Surrogate-model predictions

When a defect pair of hafnium incorporated on the aluminum sublattice and manganese incorporated on the aluminum sublattice in wurtzite AlN in P63mc is calculated with ML-predicted DFT-HSE06 (remark: shallow levels aren't counted), the (+/0) level relative to the valence band maximum is 1.75 eV.
When Be on Si's site next to Ti on Si's site in 3C-SiC in F-43m is calculated with ML-predicted DFT-HSE06 (remark: shallow levels aren't counted), the (-/2-) level relative to the valence band maximum is 1.2 eV.
When a defect pair of arsenic incorporated on the oxygen sublattice and copper incorporated on the gallium sublattice in beta-Ga2O3 is calculated with ML-DFT-HSE06 (remark: shallow levels aren't counted), the (5+/4+) level relative to the valence band maximum is 0.97 eV.
When a defect pair of fluorine incorporated on the sulfur sublattice and lithium incorporated on the molybdenum sublattice in 2H-MoS2 in P63/mmc is calculated with estimated DFT-HSE06 (remark: shallow levels aren't counted), the (-/2-) level relative to the valence band maximum is 0.68 eV.